Machine-learning estimates, not calculations

According to ML-estimated r2SCAN+rVV10, Gd2BiO2(101) (I4/mmm) grown on Nb(111) (Im-3m) has a work of separation of 2.74 J/m².
According to ML-estimated r2SCAN+rVV10, FePt(001) (P4/mmm) grown on Pt(110) (Fm-3m) has a work of separation of 5.67 J/m².
According to ML-estimated r2SCAN+rVV10, Ti3AlN(100) (Pm-3m) grown on PdSe2(001) (Pbca) (remark: this method failed a lab check: work of separation) has a work of separation of 2.44 J/m².
At the ML-estimated r2SCAN+rVV10 level, WC(10-10) (P-6m2) grown on PtAs2(100) (Pa-3) (remark: this method failed a lab check: work of separation) shows a work of separation of 2.17 J/m².
At the ML-estimated r2SCAN+rVV10 level, PdGe(011) (Pnma) grown on Ti(10-10) (P6_3/mmc) shows a work of separation of 3.37 J/m².
According to ML-estimated r2SCAN+rVV10, KDyS2(10-11) (R-3m) grown on YCuS2(101) (Pnma) has a work of separation of 0.76 J/m².
According to ML-estimated r2SCAN+rVV10, Pnma NiSi(111) on R-3m PdCoO2(0001) has a work of separation of 5.28 J/m².
At the ML-estimated r2SCAN+rVV10 level, the In2O3(11−20) (corundum structure)–Ir(111) interface (remark: this method failed a lab check: a work of adhesion's change between two substrates) shows a work of separation of 1.69 J/m².